Estimated by a model fitted to DFT

When the (Ga(Al) + H(i)) complex in wurtzite AlN is calculated with estimated HSE06, the binding energy (positive if they attract) (Ga_Al(0) + H_i(-1) → Ga_Al–H_i(-1)) is 0.06 eV.
When the (Cl(P) + Y(In)) complex in zinc blende InP is calculated with ML-estimated HSE06, the binding energy (positive if they attract) (Cl_P(0) + Y_In(0) → Cl_P–Y_In(0)) is 0.35 eV.
When B on Ga's site next to a vacancy of Sb in zinc-blende GaSb in F-43m is calculated with ML-estimated HSE06, the binding energy (positive if they attract) (B_Ga(0) + v_Sb(-1) → B_Ga–v_Sb(-1)) is -0.04 eV.
We ran ML-predicted HSE06 on the (C(O) + Na(Al)) complex in theta-Al2O3 and found that its binding energy (positive if they attract) (C_O(+3) + Na_Al(-1) → C_O–Na_Al(+2)) is 5.21 eV.
We ran ML-predicted HSE06 on the (Ag(Si) + Cl(i)) complex in Si-I and found that its binding energy (positive if they attract) (Ag_Si(-1) + Cl_i(+1) → Ag_Si–Cl_i(0)) is 1.28 eV.
When the (Cl(O) + Ti(Zn)) complex in wurtzite ZnO in P63mc, hexagonal is calculated with ML-estimated HSE06, the binding energy (positive if they attract) (Cl_O(+1) + Ti_Zn(+1) → Cl_O–Ti_Zn(+2)) is -0.77 eV.
We ran ML-estimated HSE06 on B on Ga's site next to In on Ga's site in β-Ga2O3 in C2/m and found that its binding energy (positive if they attract) (B_Ga(+1) + In_Ga(0) → B_Ga–In_Ga(+1)) is 0.16 eV.
When a pair made of manganese at an interstitial site and vanadium at an interstitial site in diamond-cubic Ge is calculated with estimated HSE06, the binding energy (positive if they attract) (Mn_i(0) + vanadium_i(0) → Mn_i–vanadium_i(0)) is 1.12 eV.
We ran ML-estimated HSE06 on the (Si(O) + Li(i)) complex in monoclinic HfO2 and found that its binding energy (positive if they attract) (between neutral defects) is 2.75 eV.
When the (C(Si) + Cu(i)) complex in 4H-SiC is calculated with ML-HSE06, the binding energy (positive if they attract) (between neutral defects) is 1.55 eV.
We ran surrogate HSE06 on Cu on In's site next to interstitial N in bixbyite In2O3 in Ia-3 and found that its binding energy (positive if they attract) (Fermi level at mid-gap) is 2.6 eV.
We ran ML-estimated HSE06 on a vacancy of C next to interstitial Ni in C in Fd-3m and found that its binding energy (positive if they attract) (v_C(-1) + Ni_i(0) → v_C–Ni_i(-1)) is 6.17 eV.
We ran ML-estimated HSE06 on the (Ga(In) + Re(Ga)) complex in monoclinic InGaZnO4 in P2/m, monoclinic (ordered alloy structure) and found that its binding energy (positive if they attract) (Ga_In(0) + Re_Ga(+2) → Ga_In–Re_Ga(+2)) is 0.06 eV.
We ran surrogate HSE06 on the (Ag(B) + Nb(B)) complex in cubic BAs in F-43m, cubic and found that its binding energy (positive if they attract) (Ag_B(0) + Nb_B(+1) → Ag_B–Nb_B(+1)) is 0.91 eV.
We ran estimated HSE06 on Be on Ge's site next to a vacancy of O in rutile GeO2 in P42/mnm and found that its binding energy (positive if they attract) (Be_Ge(-1) + v_O(+2) → Be_Ge–v_O(+1)) is 2 eV.
When the (Sb(Ga) + Zn(Ga)) complex in wurtzite GaN is calculated with ML-HSE06, the binding energy (positive if they attract) (between neutral defects) is 3.8 eV.